Task: estimate the ML-DFT (r2SCAN) result for V3Si3Ru5PtRh3 (Pnma).
Answer: lowest plasmon 21 eV

Task: estimate the ML-DFT (r2SCAN) result for manganese pyrovanadate (C2/c).
Answer: predicted gap slope with log volume 4.7 eV

Task: estimate the ML-DFT (r2SCAN) result for LaNi5Sn2 (Immm).
Answer: density 8.5 g/cm³

Q: What does ML-DFT (r2SCAN) give for Rb2ScHf2O2N3 (R-3m)?
A: The density is 7.4 g/cm³.

Q: What does ML-r2SCAN+rVV10 give for Sr4Bi2O (I4/mmm)?
A: The distance to the next conduction band is 0.4 eV.

Q: What does ML-r2SCAN+U give for Sc3VO6 (Ibca)?
A: The Curie Weiss temperature is -3 K.

Task: estimate the ML-r2SCAN+U+rVV10 shifted to the HSE06 gap result for C4H4Ca3O10P2 (P-1).
Answer: Abbe number 53

Task: estimate the ML-DFT (r2SCAN) result for Sr2Pt7Al (P-4m2).
Answer: resistivity times mean free path along best axis 16 ×10⁻¹⁶ Ω m²

Q: What does ML-hybrid DFT (HSE06) give for Rb3AcRh2O6 (P-3m1)?
A: The predicted least direct gap is 3.0 eV.

Q: What does ML-DFT (r2SCAN) give for LuB5O9 (P21/c)?
A: The density is 4.2 g/cm³.

Task: estimate the ML-DFT (r2SCAN) result for Bi3YRh8 (R3m).
Answer: mean interband ε2 from 800 to 2500 nm 58

Task: estimate the ML-DFT (r2SCAN) result for Ca2Ni3PtGa4 (P-4m2).
Answer: colour CIELAB (L*) 83

Q: What does ML-r2SCAN + spin-orbit coupling give for phosphorus pentoxide (Cmcm)?
A: The conduction spin splitting coefficient α is 0.000 eV Å.

Task: estimate the ML-DFT (r2SCAN) result for Sc4CoNi3B8Pd4 (I-4).
Answer: states at Fermi level 0.46 per eV per atom

Q: What does ML-r2SCAN, against HSE06's band edges give for H at an interstitial site (H_i) in AlGaTe3 (Pnma)?
A: The defect's deepest level, from the nearer band edge is 0.8 eV.

Task: estimate the ML-DFT (r2SCAN) result for YNb3O9 (C2221) (temp. 300 K).
Answer: median speed (heat carriers) 2.9 km/s

Q: What does ML-DFT (r2SCAN) give for CeZn2Ga2 (I4/mmm)?
A: The size of the spin polarisation at Fermi level is 0 %.

Task: estimate the ML-r2SCAN+rVV10 and r2SCAN result for K3Sr3GaP4 (P63mc).
Answer: largest harvesting figure 0.7 GPa

Q: What does ML-DFT (r2SCAN) give for Sr2SbMnSe5 (Cmc21)?
A: The Curie Weiss temperature is 52 K.

Task: estimate the ML-DFT (r2SCAN) result for Sc4Ta2Nb8VZn5 (P1).
Answer: states at Fermi level 0.8 per eV per atom

Q: What does ML-r2SCAN shifted to the HSE06 gap + spin-orbit coupling give for NaScGe2O6 pyroxene?
A: The refractive index at long wavelengths is 1.8.

Task: estimate the ML-DFT (r2SCAN) result for La3PdNb2 (P4/mmm).
Answer: interband ε2 (2 eV) 23

Task: estimate the ML-DFT (r2SCAN) result for Na3WO4Br (P4/nmm).
Answer: isochoric specific heat at 298 K 0.47 J/(g K)

Q: What does ML-DFT (r2SCAN) give for VIn14 (P42/mnm)?
A: The rms Fermi velocity is 5.8 ×10⁵ m/s.

Q: What does ML-DFT (r2SCAN) give for Sr5IrGa2 (I4/mcm)?
A: The elastic constant (C33) is 44 GPa.

Task: estimate the ML-r2SCAN+rVV10 and r2SCAN result for Al4Sb3As (C2221).
Answer: hole polaron mass 0.36 m_e

Task: estimate the ML-r2SCAN+rVV10 result for Ca9Sb3I2 (P-3m1).
Answer: lowest plasma frequency 0.9 eV

Task: estimate the ML-r2SCAN+rVV10 shifted to the HSE06 gap result for C5H11CuMoO7Se (P21).
Answer: birefringence at 589 nm 0.13

Task: estimate the ML-DFT (r2SCAN) result for Sr6Zn6GaAg17Ir (Pm) (remark: probably metallic, and in good metals electrons carry most of the heat).
Answer: minimum lattice thermal conductivity 0.48 W/(m K)

Task: estimate the ML-hybrid DFT (HSE06) result for lithium tetraiodogallate (P21/c).
Answer: predicted least direct gap 3.5 eV

Task: estimate the ML-r2SCAN+rVV10 result for Cu2MnBeTe3S (Cm).
Answer: largest spin moment within a sphere 3.9 μB

Q: What does ML-r2SCAN+rVV10 give for tin(100) bonded to ditantalum silicide (112) (remark: this method failed a lab check)?
A: The contact angle is 0 degrees.